Surrogate-model predictions

P4/mmm MnGa(001) on Cmcm V2B3(010) by ML-predicted r2SCAN+rVV10 → work of separation 4.5 J m⁻²
P63/mmc BaAgP(0001) on P63/mmc Li3As(10-10) by ML-predicted r2SCAN+rVV10 → work of separation 0.9 J m⁻²
P21/c Pd7Se2(100) on Pcca BiGaO3(100) by ML-predicted r2SCAN+rVV10 (remark: this method failed a lab check: work of separation) → work of separation 1.2 J m⁻²
Pm-3m Na3OCl(100) with a P6/mmm TaB2(10-12) overlayer by ML-predicted r2SCAN+rVV10 (remark: this method failed a lab check: work of separation) → work of separation 1.9 J m⁻²
Im-3m K(111) with a P6_3/mmc Co(0001) overlayer by ML-predicted r2SCAN+rVV10 → work of separation 1.2 J m⁻²
Fm-3m TbN(100) with a P4/nmm ZrSiSe(001) overlayer by ML-predicted r2SCAN+rVV10 (remark: this method failed a lab check: work of separation) → work of separation 0.8 J m⁻²
Pnma BaBr2(101) with an I4/mcm W5Si3(110) overlayer by ML-predicted r2SCAN+rVV10 (remark: this method failed a lab check: work of separation) → work of separation 0.8 J m⁻²
P4/nmm NdSF(001) with a Fm-3m TiN(100) overlayer by ML-predicted r2SCAN+rVV10 (remark: this method failed a lab check: work of separation) → work of separation 0.8 J m⁻²
I4/mcm SrS2(001) with a P3_121 Te(10-10) overlayer by ML-predicted r2SCAN+rVV10 → work of separation 0.3 J m⁻²
Cmcm YGe3(001) with a Pbam Ru5Si3(010) overlayer by ML-predicted r2SCAN+rVV10 → work of separation 3 J m⁻²
I4/mmm TiGa3(001) on Fdd2 Sr3P4(110) by ML-predicted r2SCAN+rVV10 (remark: this method failed a lab check: work of separation) → work of separation 1.4 J m⁻²
I4/m Ga2Te5(121) with an I4/mmm Ba2ZrO4(001) overlayer by ML-predicted r2SCAN+rVV10 → work of separation 0.6 J m⁻²